Estimated by a model fitted to DFT

* Cu<sub>15</sub>Si<sub>4</sub> (100)/NdSe (100) interface: estimated r2SCAN+rVV10 work of interfacial separation 1.83 J/m^2
* CuTe (001)/AgAlS<sub>2</sub> (110) interface: estimated r2SCAN+rVV10 (remark: this method failed a lab check: work of separation) work of interfacial separation 0.22 J/m^2
* Pt<sub>2</sub>Si (101)/CsGeI<sub>3</sub> (11-20) interface: estimated r2SCAN+rVV10 (remark: this method failed a lab check: work of separation) work of interfacial separation 0.77 J/m^2
* NbGe<sub>2</sub> (10-11)/SrO (100) interface: estimated r2SCAN+rVV10 (remark: this method failed a lab check: work of separation) work of interfacial separation 1.03 J/m^2
* HoRh (110)/SrNbO<sub>3</sub> (100) interface: estimated r2SCAN+rVV10 work of interfacial separation 2.46 J/m^2
* Ru (10-11)/Ni<sub>3</sub>C (11-23) interface: estimated r2SCAN+rVV10 work of interfacial separation 5.47 J/m^2
* LiI (110)/Rb<sub>2</sub>HgO<sub>2</sub> (001) interface: estimated r2SCAN+rVV10 work of interfacial separation 0.36 J/m^2
* ScB<sub>2</sub> (11-20)/B<sub>2</sub>O<sub>3</sub> (01-11) interface: estimated r2SCAN+rVV10 (remark: this method failed a lab check: work of separation) work of interfacial separation 1.58 J/m^2
* Li (110)/Ru<sub>7</sub>B<sub>3</sub> (0001) interface: estimated r2SCAN+rVV10 work of interfacial separation 3.12 J/m^2
* Ni<sub>2</sub>B (110)/NiAl (110) interface: estimated r2SCAN+rVV10 work of interfacial separation 3.99 J/m^2
* ThCl<sub>4</sub> (001)/Sr<sub>3</sub>As<sub>4</sub> (110) interface: estimated r2SCAN+rVV10 work of interfacial separation 0.67 J/m^2
* Pnma NiGe(101) on Fm-3m Ir(111): estimated r2SCAN+rVV10 work of interfacial separation 4.08 J/m^2
* Co<sub>2</sub>FeAl (110)/ScPt<sub>3</sub> (111) interface: estimated r2SCAN+rVV10 work of interfacial separation 3.9 J/m^2
* ScAl<sub>3</sub> (111)/Si (111) interface: estimated r2SCAN+rVV10 (remark: this method failed a lab check: work of separation) work of interfacial separation 2.39 J/m^2
* P4/mmm TiAlN2(001) [rock salt (100)] on Im-3m Fe(111): estimated r2SCAN+rVV10 work of interfacial separation 3.2 J/m^2
* Co (0001) bonded to TiAl-terminated Ti<sub>3</sub>AlC (001) (antiperovskite structure): estimated r2SCAN+rVV10 (remark: this method has passed no lab check, and failed one on pairs that react) work of separation (WoS) 3.69 J/m^2